## Im-3m Na(110) on Fm-3m Pd(111)
ML-r²SCAN+rVV10 results
work function of Na minus that of Pd: -2.4 eV

## orthorhombic Ru5Si3(110) on top of tetragonal Ta2Si(101)
ML-r²SCAN+rVV10 results
shortest distance across the interface: 2.3 Å

## triclinic FeSc2SiO6 in P1
ML-r²SCAN+U results
SOC-corrected formation energy: -3.2 eV per atom

## tetragonal In2AsS in P4/mmm
ML-r2SCAN results
lowest bulk plasmon energy: 7 eV